Neural-network predictions for materials that may not exist.

| Compound | Space group | System | Functional | Remark | Result |
|---|---|---|---|---|---|
| Gd3Zr3SN5 | P-4 | - | ML-DFT-r2SCAN | - | energy of formation -1.87 eV per atom |
| glassy Si0.52Al0.22Zr0.15B0.11O1.12N0.48 | - | - | ML-r²SCAN+rVV10 | a learned potential made the glass | formation energy -2.43 eV/atom |
| SnLa3S6 | P-3, trigonal | - | ML-r²SCAN+rVV10 | - | hole mass 4.6 m_e |
| WNiFe2La2O10 | C2/m, monoclinic | - | ML-r²SCAN+U | without LO-TO splitting | top optical phonon 809 cm⁻¹ |
| Zr3Sr6O10S2 | P2_1/c, monoclinic | - | ML-r²SCAN+U, with HSE06's ε∞ | - | static permittivity 21.5 |
| Al20W2Tb | Fd-3m, cubic | - | ML-DFT-r2SCAN | - | energy of formation -0.17 eV per atom |
| non-crystalline Mo75B9P16 (at.%) | - | - | ML-DFT-r2SCAN | a learned potential made the glass | formation energy -0.03 eV/atom |
| Ca3PN(110) (Pm-3m) with a TiS2(0001) (P-3m1) overlayer | - | - | ML-r²SCAN+rVV10 with HSE06 band edges | - | valence offset (film less substrate) -0.28 eV |
| ScNaK2Cl6 | P2_1/c, monoclinic | - | ML-r²SCAN+rVV10 | - | hole mass 10.2 m_e |
| glassy P2O5–ZrO2–In2O3 (55.4 mol% P2O5, 34.7 mol% ZrO2, 9.9 mol% In2O3) | - | - | ML-r²SCAN+rVV10 | a learned potential made the glass | density 3.36 g/cm³ |
| CrMo3C3 | Pca2_1, orthorhombic | neutral V_C center, C-rich | ML-DFT-r2SCAN | - | defect formation energy 0.54 eV |
| RuTiI3 | P2_12_12_1, orthorhombic | - | ML-QSGW | - | predicted band gap 1.79 eV |
| AlAs0.3125Sb0.6875/GaAs0.875Sb0.125 interface, strained to GaSb (110) | - | - | ML-HSE06 with spin–orbit coupling | this method failed a lab check | hole barrier from the first layer into the second -0.29 eV |
| PdPtCu4 | Cmcm | (112) surface | ML-DFT-r2SCAN | - | work function 4.94 eV |
| SiPd2 | Pnma, orthorhombic | neutral V_Si center, Si-rich | ML-DFT-r2SCAN | - | defect formation energy 1.61 eV |
| Sn2SiTe6 | C2/c, monoclinic | Zn_i center, in the growth that favours it most | ML-r²SCAN+rVV10 with HSE06 band edges | further charges may be stable | formation energy with Fermi level in mid gap 1.27 eV |